formula  functional  remark  electron injection barrier [eV]
film of amorphous B₀.₆Si₀.₄O₁.₂₄N₀.₃₁ on 3C-SiC  ML-r2SCAN with hybrid band edges  a learned potential made the glass; this method failed a lab check  3.92
film of amorphous Al₀.₆Si₀.₄O₁.₀₃N₀.₄₄ on GaN  ML-r2SCAN with hybrid band edges  a learned potential made the glass; this method failed a lab check  2.76
film of amorphous Ho₀.₇Hf₀.₃O₁.₆₅ on Si  ML-r2SCAN with hybrid band edges  a learned potential made the glass; this method failed a lab check; 4f levels left out  1.62
amorphous Hf0.9Ba0.1O1.9 on 4H-SiC  ML-r2SCAN with hybrid band edges  a learned potential made the glass; this method failed a lab check  0.84
film of amorphous Hf₀.₆Nb₀.₄O₂.₂ on ML WSe₂  ML-r2SCAN with hybrid band edges  a learned potential made the glass; this method failed a lab check  0.30
film of amorphous Ta₂Zr₂O₉ on Si  ML-r2SCAN with hybrid band edges  a learned potential made the glass; this method failed a lab check  0.82
amorphous B0.8Hf0.2O1.37N0.15 on 4H-SiC  ML-r2SCAN with hybrid band edges  a learned potential made the glass; this method failed a lab check  2.43
film of amorphous Zr₀.₈Ta₀.₂O₂.₁ on GaSb  ML-r2SCAN with hybrid band edges  a learned potential made the glass; this method failed a lab check  1.64
film of amorphous Si₀.₈Y₀.₂O₁.₉ on 4H-SiC  ML-r2SCAN with hybrid band edges  a learned potential made the glass; this method failed a lab check  2.42
film of amorphous Al₀.₇La₀.₃O₁.₅ on 4H-SiC  ML-r2SCAN with hybrid band edges  a learned potential made the glass; this method failed a lab check  1.01
amorphous Sn0.9Y0.1O1.95 on GaN  ML-r2SCAN with hybrid band edges  a learned potential made the glass; this method failed a lab check  -1.04
film of amorphous Ho₀.₆Si₀.₄O₁.₇ on Ge  ML-r2SCAN with hybrid band edges  a learned potential made the glass; this method failed a lab check; 4f levels left out  3.27